Estimates for ideal, clean interfaces

| Crystal | Functional | Remark | Result |
|---|---|---|---|
| chalcopyrite MgGeP2 (100) with a monoclinic Pd7Se2 (001) overlayer | estimated r2SCAN+rVV10 | this method failed a lab check: work of separation | work of separation per unit area 2.4 J/m2 |
| cubic Laves phase PrMg2 (100) with a cubic Laves phase YNi2 (111) overlayer | estimated r2SCAN+rVV10 | - | work of separation per unit area 2.5 J/m2 |
| P4/mbm Ta3B2(100) on R3m InGaZnO4(11-20) | estimated r2SCAN+rVV10 | this method failed a lab check: work of separation | work of separation per unit area 3.1 J/m2 |
| cubic SrSe (100) with a cubic LaMg (110) overlayer | estimated r2SCAN+rVV10 | this method failed a lab check: work of separation | work of separation per unit area 0.6 J/m2 |
| orthorhombic CsPbBr3 (010) with a cubic SrF2 (110) overlayer | estimated r2SCAN+rVV10 | - | work of separation per unit area 0.5 J/m2 |
| cubic V3Sb (100) with a tetragonal Nb5Si3 (110) overlayer | estimated r2SCAN+rVV10 | - | work of separation per unit area 4.1 J/m2 |
| C54 RuAl2 (001) with a hexagonal Co (10-11) overlayer | estimated r2SCAN+rVV10 | this method failed a lab check: work of separation | work of separation per unit area 3.9 J/m2 |
| NaCl-type ThP (100) with a hexagonal WC (10-10) overlayer | estimated r2SCAN+rVV10 | - | work of separation per unit area 2.5 J/m2 |
| hexagonal CrSb (0001) with a cubic LuMg (111) overlayer | estimated r2SCAN+rVV10 | - | work of separation per unit area 2.6 J/m2 |
| α-W (111) with a hexagonal MnAs (10-11) overlayer | estimated r2SCAN+rVV10 | - | work of separation per unit area 3.5 J/m2 |
| orthorhombic Cu2GeTe3 (121) with an orthorhombic IrSi (011) overlayer | estimated r2SCAN+rVV10 | - | work of separation per unit area 1.3 J/m2 |
| rutile-type CoF2 (100) with a wurtzite-stannite Cu2ZnSiS4 (110) overlayer | estimated r2SCAN+rVV10 | - | work of separation per unit area 0.4 J/m2 |
| cubic YN (100) with a hexagonal TaSi2 (10-10) overlayer | estimated r2SCAN+rVV10 | this method failed a lab check: work of separation | work of separation per unit area 2.1 J/m2 |
| Sc-terminated ScB2 (11−21) with a K (110) overlayer | estimated r2SCAN+rVV10 | this method has passed no lab check, and failed one on pairs that react | interface separation energy 0.6 J/m2 |
| cubic TiW (110) [bcc (110)] with a tetragonal CuAl2 (211) overlayer | estimated r2SCAN+rVV10 | - | work of separation per unit area 3.7 J/m2 |
| P63/mmc YCuO2(11-20) on I4/m Ba2CaWO6(001) | estimated r2SCAN+rVV10 | - | work of separation per unit area 1.6 J/m2 |
| α-B6O (01-12) with a bct In (110) overlayer | estimated r2SCAN+rVV10 | this method failed a lab check: work of separation | work of separation per unit area 2.1 J/m2 |
| F-43m BN(100) on Fm-3m TbN(100) | estimated r2SCAN+rVV10 | - | work of separation per unit area 4.8 J/m2 |
| Ti-terminated Ti2SC (0001) with a TiAl (101) overlayer | estimated r2SCAN+rVV10 | this method has passed no lab check, and failed one on pairs that react | interface separation energy 3.9 J/m2 |
| I41/amd ScVO4(110) on R-3m BaTiF6(11-20) | estimated r2SCAN+rVV10 | - | work of separation per unit area 0.4 J/m2 |
| orthorhombic HfSi2 (010) with a cubic NbO (100) overlayer | estimated r2SCAN+rVV10 | - | work of separation per unit area 3.8 J/m2 |
| NaCl-type ErAs (100) with a cubic MgAg (100) overlayer | estimated r2SCAN+rVV10 | - | work of separation per unit area 1.3 J/m2 |
| tetragonal MnF2 (100) with a cubic RbCl (100) overlayer | estimated r2SCAN+rVV10 | - | work of separation per unit area 0.3 J/m2 |
| rhombohedral InBO3 (10-14) with a hexagonal Hf (10-10) overlayer | estimated r2SCAN+rVV10 | this method failed a lab check: work of separation | work of separation per unit area 2.6 J/m2 |